Estimates for ideal, clean interfaces

Formula, Functional, Remark, Ideal work of separation [J m⁻²]
Cu(001) on YSi(010) (CrB structure), surrogate r²SCAN+rVV10, "this method has passed no lab check, and failed one on pairs that react", 2.25
Im-3m Ta (110)/R-3m KYS2 (10-14) interface, surrogate r²SCAN+rVV10, this method failed a lab check: work of separation, 1.29
I41md NbAs (103)/Pnma YF3 (101) interface, surrogate r²SCAN+rVV10, this method failed a lab check: work of separation, 0.53
I41md NbAs (001)/Pm-3m PrCd (100) interface, surrogate r²SCAN+rVV10, -, 3.09
Pm-3m RuAl(110) on Fm-3m SnTe(110), surrogate r²SCAN+rVV10, this method failed a lab check: work of separation, 1.98
R-3m PtTe (0001)/Cmcm Ta3N5 (001) interface, surrogate r²SCAN+rVV10, this method failed a lab check: work of separation, 0.8
Pnma CaZrO3 (100)/Fddd Sc2Te3 (001) interface, surrogate r²SCAN+rVV10, -, 1.43
Fm-3m HoTe (100)/Fm-3m RbBr (100) interface, surrogate r²SCAN+rVV10, this method failed a lab check: work of separation, 0.22
I41/amd YSi2(001) on Fddd TiGe2(111), surrogate r²SCAN+rVV10, -, 1.87
Pm-3m FeNi3 (100)/P-3m1 CaZn2As2 (0001) interface, surrogate r²SCAN+rVV10, this method failed a lab check: work of separation, 2.37
Immm LiC (011)/Fm-3m RbF (100) interface, surrogate r²SCAN+rVV10, -, 0.33
P-4m2 AlInP2 (001) [zincblende (100)]/Pm-3m SrTiO3 (100) interface, surrogate r²SCAN+rVV10, -, 1.22
P21/c LaTaO4(001) on I-42d CaGeN2(110), surrogate r²SCAN+rVV10, -, 1.31
CuPd(110) on TiC(001) (rock salt structure), surrogate r²SCAN+rVV10, "this method has passed no lab check, and failed one on pairs that react", 2.67
Fddd TiSi2 (111)/Cmcm Hf3AlN (001) interface, surrogate r²SCAN+rVV10, -, 2.82
Pmn21 Ag3PS4 (010)/R-3m RbHoSe2 (0001) interface, surrogate r²SCAN+rVV10, -, 0.31
I4/mcm Fe2B(211) on Cmcm TiSi2(021), surrogate r²SCAN+rVV10, -, 3.56
Im-3m V (110)/Im-3m Cs (100) interface, surrogate r²SCAN+rVV10, -, 0.7
I41/a CaMoO4 (001)/P4/nmm WO3 (001) interface, surrogate r²SCAN+rVV10, -, 0.55
I4/mcm W2B (211)/R-3m NaYS2 (10-14) interface, surrogate r²SCAN+rVV10, this method failed a lab check: work of separation, 1.62
Fm-3m Pt (100)/F-43m ZnS (110) interface, surrogate r²SCAN+rVV10, this method failed a lab check: work of separation, 1.94
Pnnm FeAs2 (001)/P63/mmc MoTe2 (0001) interface, surrogate r²SCAN+rVV10, -, 0.81
MgO (110) (rock salt structure) covered by Li (110), surrogate r²SCAN+rVV10, this method failed a lab check: a work of adhesion's change between two substrates, 1.91
P-6m2 NbN(10-12) on Im-3m Mo(100), surrogate r²SCAN+rVV10, -, 4.29